Surrogate-model predictions

ML-predicted HSE06 run on 4H-SiC, vacancy of Si next to interstitial Ni finished: stabilization energy of the pair in v_Si(-3) + Ni_i(0) → v_Si–Ni_i(-3) = 2.78 eV
ML-predicted HSE06 run on monoclinic HfO2 in P21/c, nearest-neighbour pair of O at an interstitial site and K at an interstitial site (remark: shallow levels aren't counted) finished: thermodynamic charge transition level (+1/-1) from the valence band = 2.14 eV